Compound	Symmetry	Functional	Birefringence Δn
cubic double perovskite Sr2CaWO6	-	ML-HSE06	0.002
Bi2CrO6	Aea2	ML-HSE06	0.112
Mg8WO4(SO4)7	Cm	ML-r²SCANh, of the electrons alone, at long wavelengths	0.017
GaCoO(OH)4	Pm	ML-HSE06	0.074
MnV2SiAgO9	Imma	ML-HSE06	0.161
Sr2HgZrS5	Cmc21	ML-HSE06	0.235
O2CdSiSe2S2	C2	ML-r2SCAN	0.313
NaTbSiS4	P212121	ML-r²SCAN and r²SCAN+rVV10	0.196
CaAl2Cu3Cl2O6	C2/m	ML-r2SCAN	0.238
Pd(SO3)2	P21/c	ML-HSE06	0.278
PbNiO2	Cmcm	ML-HSE06	0.236
NpTiMnS6	P1	ML-HSE06+D3, of the electrons alone, at long wavelengths	0.783